ML-r2SCAN meta-GGA gives Sc3InO6 (space group P3m1) a shear modulus μ of 66 GPa.
ML-r2SCAN+D4 predicts that La3Y3Al2V2S14 (space group P2/c) has a shear modulus μ of 34.2 GPa.
ML-r2SCAN+rVV10 gives orthorhombic Rb2SeO2 (space group Cmc21, no. 36) a shear modulus μ of 11.8 GPa.
ML-r2SCAN+U predicts that Ba3GaCoW2O12 (space group P1) has a shear modulus μ of 51 GPa.